Machine-learning estimates, not calculations

Task: estimate the surrogate r2SCAN+rVV10 result for the PtF₄(100)/RbCl(100) interface.
Answer: separation work 0.42 J/m2

Task: estimate the surrogate r2SCAN+rVV10 result for R-3 ZnGeO3(0001) on P63/mmc Li3P(0001).
Answer: separation work 1.68 J/m2

Q: What does surrogate r2SCAN+rVV10 give for I-42m NiSi3P4(102) on I-42m Zr3GeO8(001)?
A: The separation work is 0.83 J/m2.

Q: What does surrogate r2SCAN+rVV10 give for the ErSb(100)/CrO₂(101) interface?
A: The separation work is 2.23 J/m2.

Task: estimate the surrogate r2SCAN+rVV10 result for P4/nmm Ta2Se(001) on Fm-3m Pt(110).
Answer: separation work 1.67 J/m2

Task: estimate the surrogate r2SCAN+rVV10 result for the ZrTe₃(001)/GaAs(110) interface (remark: this method failed a lab check: work of separation).
Answer: separation work 0.4 J/m2

Q: What does surrogate r2SCAN+rVV10 give for the TaNi₂(110)/Ta₂C(101̄0) interface?
A: The separation work is 5.13 J/m2.

Task: estimate the surrogate r2SCAN+rVV10 result for the Ag₂BaGeS₄(001)/CuGaO₂(011̄2) interface.
Answer: separation work 0.56 J/m2